Estimated by a model fitted to DFT

Formula; Method; Remark; Result
cubic PtSn2 (110) grown on tetragonal YSi2 (103); ML-r²SCAN+rVV10; -; work of separation per unit area 1.2 J m-2
P63/mmc NiSb(0001) on Pm-3m CuAu3(100); ML-r²SCAN+rVV10; -; work of separation per unit area 3 J m-2
Fm-3m CoSi2(111) on Pm-3m PrHg(111); ML-r²SCAN+rVV10; -; work of separation per unit area 2.6 J m-2
fluorite-type NiSi2 (111) grown on trigonal SrZn2As2 (10-11); ML-r²SCAN+rVV10; this method failed a lab check: work of separation; work of separation per unit area 0.9 J m-2
tetragonal PrOBr (001) grown on spinel Co3O4 (100); ML-r²SCAN+rVV10; -; work of separation per unit area 1.3 J m-2
L12 Ni3Si (100) grown on cubic Ca (100); ML-r²SCAN+rVV10; -; work of separation per unit area 2.6 J m-2
I4mm BaSrTi2O6(100) [perovskite (110)] on Pnma LaRhO3(001); ML-r²SCAN+rVV10; -; work of separation per unit area 2 J m-2
Bi(0001) on B-ended Mo2B(001) (CuAl2 structure); ML-r²SCAN+rVV10; this method has passed no lab check, and failed one on pairs that react; interface separation energy 1.1 J m-2
Ru(0001) on KCl(001) (rock salt structure); ML-r²SCAN+rVV10; this method failed a lab check: a work of adhesion's change between two substrates; interface separation energy 0.5 J m-2
P63/mmc V2GaC(0001) on Pm-3n V3Sn(100); ML-r²SCAN+rVV10; -; work of separation per unit area 4.6 J m-2
Pm-3m HfRu(100) on I4/m Zr5Te4(100); ML-r²SCAN+rVV10; -; work of separation per unit area 2.7 J m-2
orthorhombic Ru2Si (001) grown on cubic Nb3Ge (100); ML-r²SCAN+rVV10; -; work of separation per unit area 4.6 J m-2
Fm-3m CoSi2(110) on Pmc21 AlInN2(100) [wurtzite (11-20)]; ML-r²SCAN+rVV10; this method failed a lab check: work of separation; work of separation per unit area 2.3 J m-2
cubic V3Si (110) grown on cubic TiIr3 (110); ML-r²SCAN+rVV10; -; work of separation per unit area 7.1 J m-2
tetragonal Pd4Se (001) grown on tetragonal Ba4Sb2O (001); ML-r²SCAN+rVV10; this method failed a lab check: work of separation; work of separation per unit area 2.1 J m-2
hexagonal SrPd5 (10-10) grown on fluorite CaF2 (111); ML-r²SCAN+rVV10; this method failed a lab check: work of separation; work of separation per unit area 0.6 J m-2
Ba (110) on a MoN (0001) substrate; ML-r²SCAN+rVV10; this method has passed no lab check, and failed one on pairs that react; interface separation energy 2.7 J m-2
tetragonal KAgO (110) grown on M'-GdTaO4 (010); ML-r²SCAN+rVV10; -; work of separation per unit area 0.5 J m-2
K(110) on TaN(001) (rock salt structure); ML-r²SCAN+rVV10; this method has passed no lab check, and failed one on pairs that react; interface separation energy 0.7 J m-2
pyrochlore La2Zr2O7 (110) grown on tetragonal CdZnTe2 (100) [zincblende (110)]; ML-r²SCAN+rVV10; -; work of separation per unit area 0.5 J m-2
bcc Na (100) grown on cubic Fe4N (100); ML-r²SCAN+rVV10; -; work of separation per unit area 1.1 J m-2
P6/mmm LaGa2(10-12) on Fm-3m Ag(110); ML-r²SCAN+rVV10; -; work of separation per unit area 2 J m-2
Pm-3m NiAl(110) on P63mc CdBr2(0001) [4H polytype]; ML-r²SCAN+rVV10; this method failed a lab check: work of separation; work of separation per unit area 0.2 J m-2
tetragonal K2PdCl4 (100) grown on trigonal Sm2O2S (0001); ML-r²SCAN+rVV10; -; work of separation per unit area 0.2 J m-2
tetragonal MoO2 (100) grown on trigonal Sm2O2Se (01-11); ML-r²SCAN+rVV10; this method failed a lab check: work of separation; work of separation per unit area 0.9 J m-2
hexagonal LaGa2 (0001) grown on hexagonal CaAgAs (10-10); ML-r²SCAN+rVV10; this method failed a lab check: work of separation; work of separation per unit area 2.3 J m-2
P-6m2 MoP(10-11) on R-3m NaHF2(11-20); ML-r²SCAN+rVV10; this method failed a lab check: work of separation; work of separation per unit area 0.7 J m-2
orthorhombic ZnGeN2 (010) grown on tetragonal CaMoO4 (001); ML-r²SCAN+rVV10; -; work of separation per unit area 1.7 J m-2
cubic CoAl (110) grown on rhombohedral Ga3PO7 (11-20); ML-r²SCAN+rVV10; this method failed a lab check: work of separation; work of separation per unit area 2.5 J m-2
P63/mmc Ta2AlC(0001) on Fd-3m ScNi2(110); ML-r²SCAN+rVV10; -; work of separation per unit area 4.9 J m-2
P6222 NbSi2(10-10) on Pnma Pd3B(001); ML-r²SCAN+rVV10; -; work of separation per unit area 3.3 J m-2
Hf (0001) on a SrO (001) substrate; ML-r²SCAN+rVV10; this method failed a lab check: a work of adhesion's change between two substrates; interface separation energy 1.3 J m-2